Machine-learning estimates, not calculations

formula	functional	remark	ideal work of separation [J m⁻²]
orthorhombic yttrium monosilicide (001) with an orthorhombic YGe(001) overlayer	ML-r2SCAN+rVV10	-	2.68
indium(101) on an yttrium monosilicide (010) substrate	ML-r2SCAN+rVV10	this method has passed no lab check, and failed one on pairs that react	1.56
tetragonal molybdenum dioxide (100) with a hexagonal tungsten carbide (10-11) overlayer	ML-r2SCAN+rVV10	-	3.04
P-6m2 WN(10-10) on Cmc21 Gd3GaO6(110)	ML-r2SCAN+rVV10	this method failed a lab check: work of separation	0.87
P63/mmc Mg(0001) on C2/m CuAl(11-2)	ML-r2SCAN+rVV10	-	1.83
Fd-3m ScNi2(110) on Fm-3m RbCl(100)	ML-r2SCAN+rVV10	this method failed a lab check: work of separation	0.64
orthorhombic germanium selenide (100) with a cubic lithium antimonide (100) overlayer	ML-r2SCAN+rVV10	-	0.74
Fm-3m ScSe(100) on Pm-3m Cu3Au(110)	ML-r2SCAN+rVV10	-	1.59
tetragonal tin dioxide (110) with a hexagonal molybdenum monocarbide (10-10) overlayer	ML-r2SCAN+rVV10	this method failed a lab check: work of separation	1.59
Pm-3m HoHg(110) on Ama2 Sr2SnS4(100)	ML-r2SCAN+rVV10	this method failed a lab check: work of separation	1.8
cubic Ti3AlC(100) with a tetragonal ditantalum silicide (101) overlayer	ML-r2SCAN+rVV10	-	4.07
Fm-3m VH2(110) on P4/mbm V3B2(201)	ML-r2SCAN+rVV10	-	4.31
calcium(111) on a beryllium oxide (11−20) substrate	ML-r2SCAN+rVV10	this method failed a lab check: a work of adhesion's change between two substrates	0.58
orthorhombic barium chloride (100) with a hexagonal molybdenum ditelluride (0001) overlayer	ML-r2SCAN+rVV10	-	0.21
titanium dioxide (100) (P42/mnm) with a monoclinic molybdenum ditelluride (001) overlayer	ML-r2SCAN+rVV10	this method failed a lab check: work of separation	0.25
cubic MgCu2(100) with a trigonal Ti6O(10-10) overlayer	ML-r2SCAN+rVV10	-	3.63
trigonal silica(01-11) with an orthorhombic chromium monoboride (111) overlayer	ML-r2SCAN+rVV10	this method failed a lab check: work of separation	1.5
P6/mmm YSi2(11-20) on P-31m InSiTe3(0001)	ML-r2SCAN+rVV10	this method failed a lab check: work of separation	0.71
rhombohedral lithium cobalt oxide (10-14) with an orthorhombic chrome carbide (001) overlayer	ML-r2SCAN+rVV10	this method failed a lab check: work of separation	3.51
P63/mmc Hf(0001) on I4/mcm Ir3Si(001)	ML-r2SCAN+rVV10	-	6.23
P6/mmm HfB2(10-11) on Pa-3 RuTe2(111)	ML-r2SCAN+rVV10	this method failed a lab check: work of separation	1.97
P63/mmc Ta2GaC(0001) on Cmcm YSi(111)	ML-r2SCAN+rVV10	-	3.4
orthorhombic antimony selenide (100) with a cubic LaMg(110) overlayer	ML-r2SCAN+rVV10	this method failed a lab check: work of separation	2.32
aluminum(111) on a K-terminated potassium magnesium fluoride (001) substrate	ML-r2SCAN+rVV10	this method failed a lab check: a work of adhesion's change between two substrates	0.31